Crystal & Symmetry & Case & Functional & Remark & (+/0) defect level above the top of the valence band [eV] \\
\hline
SiC & P63mc, #186 & B_C & ML-HSE & further charges may be stable & 0.14 \\
KBi2CuS4 & Cmc21, #36 & Br_S & ML-HSE & further charges may be stable & 1.44 \\
Cu2MgSiSe2S2 & Fmm2, #42 & Mn_Mg & ML-DD-RSH-CAM & further charges may be stable & 0.03 \\
CaHfNi2Sb2 & P-4m2 & Ni vacancy & ML-r2SCAN with HSE06 band edges & further charges may be stable & 0.15 \\
C18H15Cl6NO5 & P1, #1 & V_H & ML-HSE & further charges may be stable & 1.31 \\
ordered MgS0.25Se0.75 & P-43m, #215 & S_Mg & ML-r2SCAN+rVV10 with HSE06 band edges & further charges may be stable & 0.97 \\
Nb3Sb2Te5 & I-43m & N on Te's site & ML-HSE & further charges may be stable & 0.47 \\
Zn3O2Se & Cc, #9 & V_O & ML-DD-RSH-CAM & further charges may be stable & 1.71 \\
ordered MgTe0.5Se0.5 & P3m1, #156 & Al_Mg & ML-r2SCAN+rVV10 with HSE06 band edges & further charges may be stable & 2.61 \\
Ba2CaN2 & P23 & interstitial N & ML-HSE & further charges may be stable & 0.95 \\
MgMoO4 & C2/m, #12 & Cr_Mg & ML-DD-RSH-CAM & further charges may be stable & 5.15 \\
BaB2Se4 & I4/m, #87 & V_Se & ML-DD-RSH-CAM & further charges may be stable & 1.97 \\
RbCdCl3 & Pnma & interstitial Cl & ML-DD-RSH-CAM & further charges may be stable & 2.97 \\
MgSe & Fm-3m & B on Mg's site & ML-HSE & further charges may be stable & 1.71 \\
SrMgHf2S6 & C2/m, #12 & La_Sr & ML-HSE & further charges may be stable & 2.54 \\
Sr3Mg10Ag6Bi2Te13 & Imm2, #44 & Sn_Bi & ML-r2SCAN+rVV10 with HSE06 band edges & further charges may be stable & 0.01 \\
CaS & Fm-3m & P on S's site & ML-DD-RSH-CAM & further charges may be stable & 0.98 \\
AsPO2F2 & Cmcm, #63 & Te_As & ML-r2SCAN+rVV10 with HSE06 band edges & further charges may be stable & 3.19 \\
ordered In0.75Al0.25N & Pm, #6 & N_In & ML-HSE & further charges may be stable & 1.16 \\
Zn3SeS2 & Fdd2, #43 & Se_Zn & ML-HSE & further charges may be stable & 0.80 \\
Be2InSbN4 & Pmn21, #31 & V_N & ML-r2SCAN with HSE06 band edges & further charges may be stable & 2.35 \\
As2O5 & P41212 & Se on As's site & ML-DD-RSH-CAM & further charges may be stable & 4.23 \\
Zr2CuBiTeO5 & P21/c & interstitial O & ML-HSE & further charges may be stable & 0.07 \\
Al4SnO7 & Pmn21 & Sb on Sn's site & ML-DD-RSH-CAM & further charges may be stable & 4.04 \\